According to ML-r2SCAN+U+rVV10, MnAl₂Cl₂Br₆ in C2/m has a hole mass of 7.9 m_e.
According to ML-r2SCAN meta-GGA, SbB₂O₂F₅ in P1̄ has a hole mass of 4.6 m_e.